Values estimated by a neural network for possibly hypothetical materials (not simulated directly):

When the (001) surface of KAuS (Cmcm) is calculated with an ML model of the study of adsorption in HSE06 (starting from r2SCAN+rVV10's structures), the ΔE_H* (HSE06) is 1.19 eV. When the (011) surface of Nb3MoCrSiB2 (Fmm2) is calculated with ML-RPBE, the DFT-RPBE adsorption energy E_ads of O is -1.90 eV. We ran an ML model of the study of adsorption in HSE06 (starting from r2SCAN's structures) on an Y7Mg5ZrGaAg(11-23) slab (R3m, rhombohedral) and found that its ΔE_O* (HSE06) is -3.44 eV. When a Sc3Rh4PdAgIn3(116) slab (I-4m2, tetragonal) is calculated with an ML model of the study of adsorption in HSE06 (starting from r2SCAN's structures), the ΔE_C* (HSE06) is 2.48 eV. When a Be3GaC(100) slab (Pm-3m, cubic) is calculated with an ML model of the study of adsorption in HSE06+D4 (starting from r2SCAN's structures), the adsorption energy E_ads of OH calculated using HSE06 with the D4 dispersion correction is -1.66 eV. When an AgPb4(100) slab (Ccce, orthorhombic) is calculated with an ML model of the study of adsorption in HSE06 (starting from r2SCAN's structures), the ΔE_F* (HSE06) is -0.17 eV. When a Mg4Zr4Sr2Mo6In2C9(100) slab (C2/m, monoclinic) is calculated with ML-r2SCAN, the meta-GGA (r2SCAN) adsorption energy for *O is -1.77 eV. When the (111) surface of CaMg2Ga (Cmcm) is calculated with an ML model of the study of adsorption in HSE06+D4 (starting from r2SCAN's structures), the hydrogen adsorption energy E_ads at the HSE06-D4 level is -0.58 eV. We ran ML-RPBE on a (100)-oriented surface of NH4MoO3(IO3) (Pna2_1, orthorhombic) and found that its DFT-RPBE adsorption energy E_ads of N is 2.71 eV. When a Hf2SnO(0001) slab (P6_3mc, hexagonal) is calculated with ML-RPBE, the DFT-RPBE adsorption energy E_ads of H is -1.01 eV. We ran an ML model of the study of adsorption in HSE06 (starting from r2SCAN's structures) on a PdSb3(100) slab (Im-3, cubic) and found that its ΔE_H* (HSE06) is 0.06 eV. We ran ML-RPBE on a CaCu2Si(111) slab (P2_1/c, monoclinic) and found that its DFT-RPBE adsorption energy E_ads of H is -0.47 eV. We ran ML-r2SCAN on a Ti2ZrN3(01-15) slab (R32, rhombohedral) and found that its meta-GGA (r2SCAN) adsorption energy for *Cl is -2.48 eV. When the (221) surface of Mg3ZrN4 (Cmmm) is calculated with an ML model of the study of adsorption in HSE06 (starting from r2SCAN's structures), the ΔE_O* (HSE06) is 0.57 eV. When a BaIr3F6(021) slab (Cmmm, orthorhombic) is calculated with an ML model of the study of adsorption in HSE06 (starting from r2SCAN's structures), the energy of adsorption of CO from the Heyd–Scuseria–Ernzerhof (HSE06) functional is -1.58 eV. We ran an ML model of the study of adsorption in HSE06+D4 (starting from r2SCAN's structures) on an Y10InGa4Ag(111) slab (P2/m, monoclinic) and found that its adsorption energy E_ads of CO calculated using HSE06 with the D4 dispersion correction is -3.03 eV.